Surrogate-model predictions

3C-silicon carbide, indium atom occupying a carbon lattice site neighboring a phosphorus atom occupying a carbon lattice site by surrogate HSE06 hybrid DFT (remark: shallow levels aren't counted) → trap depth Ec − Et (2+/+) 1.6 eV
GeO2 (P42/mnm), As migration by the interstitial mechanism, rutile, charge -1 by ML-HSE06 hybrid DFT → migration barrier 0.94 eV